Estimates, from a fitted model

For each compound: ML-estimated volume per atom V₀ [Å³]; ML-estimated Debye temperature [K]; ML-estimated thermal conductivity [W/(m K)]; ML-estimated highest phonon frequency [cm^-1]
Ca2Al5BrO9 is 13.41 544 3.21 900
NaVSe2O8 is 13.53 339 1.83 990
Ba2SeSO7 (P21) is 16.06 276 1.57 1100
Co8Cu21Bi7C12 is 13.05 263 15.9 740
Ag2Ta2PbSe7 is 23.2 185 0.497 240
NiSnSb is 20.0 267 32.3 210
TaCu2O3 is 12.47 307 1.93 790
SnC2Se2O2 is 21.5 156 1.82 1700
Gd2Lu2GeO8 is 13.30 398 2.31 750
PrBe3P3 is 15.75 501 6.1 600
Mg3PI3 is 29.6 225 1.12 330
H4NaO9SiSn2 is 10.19 455 2.06 2300
K2CaW2H4O10 is 13.47 279 1.18 2100
RbTa3Ba2O10 is 15.05 356 1.79 870
Nb5P4In4 (I4/m, No. 87) is 17.91 327 6.1 400
Cl3H2PTe6 is 27.7 140 0.84 1300
RbFeI4O12 is 15.72 239 1.38 830
CuBr4H6O5 is 14.56 200 1.70 2800
HoNiPb (P-62m) is 20.6 233 13.9 200
Ho2AlP3 is 21.5 348 2.81 400
ZrH9C3Se2F5 (P21/c, No. 14) is 11.81 220 1.46 3100
CdC5O2P5H3 is 15.54 231 2.45 2700
NaC8Cl10O4F is 19.34 182 1.19 1600
GaH4Sn6Se2NCl4 (P21/c) is 23.2 173 1.04 1700
YbP2H7C2S8 is 16.51 229 1.80 2400
Ba4Fe2I5O4 is 28.0 175 1.57 500
MgNi6P4 is 12.24 396 9.6 430
LaMgS2O8 is 12.48 455 3.08 1200
CaIn2Pd is 22.3 232 32.1 200
B2Cl2H4Pd is 14.05 198 2.48 2800
CdCe2N4 is 15.15 366 5.5 720
Na3TiF7 is 13.21 385 1.67 650